Output of a DFT surrogate for possibly hypothetical materials.

crystal & theory & remark & result \\
\hline
Si–As–S glass (13 at.% Si, 38 at.% As and 49 at.% S) & ML-HSE06 & a learned potential made the glass & predicted band gap excluding tail states 2.6 eV \\
SiSrO$_{x}$ glass (Si:Sr = 87:13) & ML-r2SCAN & a learned potential made the glass & predicted band gap including tail states 4.4 eV \\